| crystal | theory | unrelaxed work of adhesion [J/m^2] |
|---|---|---|
| monolayer h-BN on NbC(100) | ML-r2SCAN+rVV10 | 0.4 |
| 1L-ZrS3/TaN(100) | ML-r2SCAN+rVV10 | 3.9 |
| monolayer α-In2Se3 (octahedral In down) on TiN(110) | ML-r2SCAN+rVV10 | 3.1 |
| 1L-WS2/VS2 | ML-r2SCAN+rVV10 | 0.3 |
| monolayer MoS2 on Cd(0001) | ML-r2SCAN+rVV10 | 0.5 |
| monolayer WSi2N4 on Mo(100) | ML-r2SCAN+rVV10 | 1.0 |
| 1L-BiOI/PdTe2 | ML-r2SCAN+rVV10 | 0.2 |
| monolayer BiOCl on ZrSiTe | ML-r2SCAN+rVV10 | 0.2 |
| 1L-h-BN/TaC(100) | ML-r2SCAN+rVV10 | 0.4 |
| 1L-MoS2/NiSi2(111) | ML-r2SCAN+rVV10 | 0.4 |
| 1L-HfS2/Ti(0001) | ML-r2SCAN+rVV10 | 3.2 |
| 1L-SnSe2/Ga(010) | ML-r2SCAN+rVV10 | 4.6 |
| monolayer WSi2N4 on Au(100) | ML-r2SCAN+rVV10 | 0.5 |
| 1L-MoSe2/1T-TaS2 | ML-r2SCAN+rVV10 | 0.3 |
| monolayer GaTe on VN(100) | ML-r2SCAN+rVV10 | 0.4 |
| monolayer SnS2 on As(0001) | ML-r2SCAN+rVV10 | 0.3 |